Surrogate-model predictions

4H-SiC (space group P63mc), Be on Si's site next to interstitial Cr
functional: estimated HSE06
E$_{bind}$ (($\mathrm{Be_{Si}}$-$\mathrm{Cr_{i}}$)$^{•}$ formed from $\mathrm{Be_{Si}}$′ + $\mathrm{Cr_{i}}^{••}$, energy cost of separating the pair): 2.72 eV